Mo3Ge (100) [Pm-3n]/Bi2Te3 (0001) [R-3m] interface
functional: ML-r2SCAN+rVV10 with HSE06 band edges
remark: this method failed a lab check
n-type Schottky barrier: -0.56 eV

Cr2GeTe5 in Pnma
functional: ML-r2SCAN+rVV10
formation energy per atom: -0.27 eV per atom

Mg56GeSi7N48 in F222, neutral N vacancy, N-rich
functional: ML-r²SCAN
E_form: 2.95 eV

YPt3 in contact with AlN (0001)
functional: ML-r2SCAN with HSE06 band edges
remark: this method failed a lab check
n-type Schottky barrier: 2.98 eV

AlGaAs2 (001) [P-4m2] [zincblende (100)] on top of CuGaS2 (110) [I-42d]
functional: ML-r2SCAN+rVV10 with HSE06 band edges
barrier height for holes going from AlGaAs2 to CuGaS2: 0.37 eV

AlN/Mg0.125Cd0.0625Zn0.8125O on GaN(0001)
functional: ML-HSE06 + spin-orbit coupling
remark: this method failed a lab check
barrier height for holes going from AlN to Mg0.125Cd0.0625Zn0.8125O: -0.53 eV

Sr3YBiSe3 in Cm
functional: ML-r2SCAN+rVV10
estimated bandgap energy: 0.75 eV

amorphous HfO2 with a crystalline Ru3Al metal gate
functional: ML-r²SCAN
remark: a learned potential made the glass; this method failed a lab check
metal gate effective work function: 4.39 eV